A fitted model's guesses for real and hypothetical materials (not first-principles results).

compound & space group & case & theory & upper cut-off frequency enclosing 50% of the integrated spectral thermal conductivity κ(ω) [cm⁻¹] \\
\hline
Y4ScCrSb2O14 & P-1 & at 300 K & ML-r2SCAN & 65.5 \\